To the reader: each result here is what a machine-learned model estimates the named functional would give, not a calculation or measurement. Some random noise has been added.

The work of separation after relaxation that ML-r2SCAN+rVV10 assigns to Ta(110) in contact with HfO2(101) (tetragonal zirconia structure) across an interface containing a sheet density of 1.3e15 F atoms per cm² (remark: this method failed a lab check: a work of adhesion's change between two substrates) is 0.7 J/m².
In this work, the impurity-modified work of separation for Nb(110) on rock salt-type HfN(110) with Cr at a coverage of 1.09 ML trapped beneath the film (remark: not checked against measurements) at the ML-r2SCAN level is about 4.7 J/m2.
In the case of the Rh(001)-on-ScPO4(100) (zircon structure) interface carrying O at 0.50 monolayer coverage (remark: this method failed a lab check: a work of adhesion's change between two substrates), the separation energy per unit area (after relaxation, impurity kept on the side that minimizes the energy) from ML-r2SCAN+rVV10 is about 1.04 J/m².
For the relaxed separation work of Sn(100) on B-ended ScB2(0001) (aluminium diboride structure) with C at an areal density of 3.6 nm^-2 between them (remark: this method has passed no lab check, and failed one on pairs that react), ML-r2SCAN+rVV10 yields 1.5 J/m2.
Estimated work of separation for the CoAl(110)/WSi-ended W5Si3(110) (W5Si3 structure) interface after the addition of 0.54 ML of N (remark: this method has passed no lab check, and failed one on pairs that react) (ML-r2SCAN+rVV10): 2.6 J/m2.
The predicted relaxed work of adhesion for the Au(001)/In2O3(110) (bixbyite structure) stack with S impurities at 2.8e14 cm⁻² between the layers (remark: not checked against measurements), using ML-r2SCAN, is about 0.5 J/m².
The ML-r2SCAN+rVV10 prediction for the work of adhesion (energy per area to part the interface into relaxed surfaces, leaving the impurity where the energy is lower) of a film of W(110) on La2SiO5(-101) (X1 oxyorthosilicate structure) with Cl impurities at 2.8e14 cm⁻² at the interface (remark: this method failed a lab check: a work of adhesion's change between two substrates) is about 0.5 J/m².
The ML-r2SCAN+rVV10 number for the impurity-modified work of separation of Cr(110)/La2O3(0001) (A-type sesquioxide structure) with S at 0.28 monolayer coverage between film and substrate (remark: this method failed a lab check: a work of adhesion's change between two substrates) is 0.86 J/m2.
Within ML-r2SCAN, the work of separation for the Os(0001)/ReB2(11-20) (rhenium diboride structure) junction incorporating 5.3 atoms of Ti per square nanometre (remark: not checked against measurements) comes to 3.7 J/m2.
Result for anti-CdI2-type Ta2C(01-11) covered first with a sheet density of 2.9e14 O atoms per cm² and then with Y(0001) (remark: not checked against measurements), ML-r2SCAN level, relaxed work of adhesion: 2.4 J/m2.
For the Al(111)/B-ended HfB2(0001) (aluminium diboride structure) interface after the addition of C at a dose of 5.0e14 cm^-2 (remark: this method has passed no lab check, and failed one on pairs that react), we find the ML-r2SCAN+rVV10 work of separation (relaxed, with the impurity staying on whichever surface gives the lower energy) to be 2.8 J/m2.
